Machine-learning estimates, not calculations

Cs2TeBr6(100) (Fm-3m)/ZnO(11-20) (P63mc) interface by ML-predicted r²SCAN+rVV10 => work of separation 0.29 J/m2
R-3m PtTe(0001) on Cmcm Ta3N5(001) by ML-predicted r²SCAN+rVV10 (remark: this method failed a lab check: work of separation) => work of separation 0.8 J/m2
V3Sb(100) (Pm-3n)/Mg(10-11) (P63/mmc) interface by ML-predicted r²SCAN+rVV10 => work of separation 2.05 J/m2
Pt(001) on Ti2N(111) (anti-rutile structure) by ML-predicted r²SCAN+rVV10 (remark: this method has passed no lab check, and failed one on pairs that react) => work of separation 4.55 J/m2
Pt(111) (Fm-3m)/BiOI(001) (P4/nmm) interface by ML-predicted r²SCAN+rVV10 (remark: this method failed a lab check: work of separation) => work of separation 0.61 J/m2
Ta2N(10-10) (P-31m)/LiTl(110) (Pm-3m) interface by ML-predicted r²SCAN+rVV10 => work of separation 2.29 J/m2
P42/mnm MgTa2O6(101) on P212121 ZnO2H2(001) by ML-predicted r²SCAN+rVV10 => work of separation 1.51 J/m2
Ta(111) (Im-3m)/CaO(100) (Fm-3m) interface by ML-predicted r²SCAN+rVV10 (remark: this method failed a lab check: work of separation) => work of separation 1.47 J/m2
PtCoO2(0001) (R-3m)/AgBr(100) (Fm-3m) interface by ML-predicted r²SCAN+rVV10 (remark: this method failed a lab check: work of separation) => work of separation 2.24 J/m2
Ni(100) (Fm-3m)/Zr2N2S(0001) (P63/mmc) interface by ML-predicted r²SCAN+rVV10 (remark: this method failed a lab check: work of separation) => work of separation 2.81 J/m2
Cu3Al(100) (Pmmn)/TiB(001) (Pnma) interface by ML-predicted r²SCAN+rVV10 => work of separation 3.51 J/m2
MnGa(001) (P4/mmm)/CuGaSe2(103) (I-42d) interface by ML-predicted r²SCAN+rVV10 (remark: this method failed a lab check: work of separation) => work of separation 2.3 J/m2
Mg2Sn(111) (Fm-3m)/InP(100) (F-43m) interface by ML-predicted r²SCAN+rVV10 => work of separation 1.13 J/m2
Ca(110) (Fm-3m)/ZrTe2(0001) (P-3m1) interface by ML-predicted r²SCAN+rVV10 => work of separation 1.41 J/m2
Sr(0001) (P63/mmc)/CaZnF4(112) (I41/a) interface by ML-predicted r²SCAN+rVV10 (remark: this method failed a lab check: work of separation) => work of separation 1.59 J/m2
TbMg(100) (Pm-3m)/BaF2(111) (Fm-3m) interface by ML-predicted r²SCAN+rVV10 (remark: this method failed a lab check: work of separation) => work of separation 0.95 J/m2